crystal; theory; remark; separation work [J/m²]
Cd(0001) on Nb-ended NbB2(0001) (aluminium diboride structure); ML-r2SCAN+rVV10; this method failed a lab check; 3.0
CuZn(110) on top of rutile-structured MgF2(110); ML-r2SCAN+rVV10; this method failed a lab check; 0.5
Zn(0001) on top of rock salt-structured KCl(110); ML-r2SCAN+rVV10; this method failed a lab check; 0.3
Cd(0001) on top of SiO2(0001) (quartz type); ML-r2SCAN+rVV10; this method failed a lab check; 0.3
Ir(111) on top of molybdite-structured MoO3(100); ML-r2SCAN+rVV10; this method failed a lab check; 0.8
Ag(111) on Si-ended Mo5Si3(110) (W5Si3 structure); ML-r2SCAN+rVV10; this method failed a lab check; 2.1
Cu(001) on top of antifluorite-structured Li2O(111); ML-r2SCAN+rVV10; this method failed a lab check; 0.7
Ca(111) on LiYF4(112) (scheelite structure); ML-r2SCAN+rVV10; this method failed a lab check; 0.6
Sb(0001) on CaWO4(112) (scheelite structure); ML-r2SCAN+rVV10; this method failed a lab check; 0.3
Bi(0001) on top of fluorite-structured BaF2(111); ML-r2SCAN+rVV10; this method failed a lab check; 0.2
CuZn(110) on top of TaN-ended ε-Fe2N-structured Ta2N(11−21); ML-r2SCAN+rVV10; this method failed a lab check; 3.1
Pb(111) on Mg2SiO4(100) (olivine structure); ML-r2SCAN+rVV10; this method failed a lab check; 0.5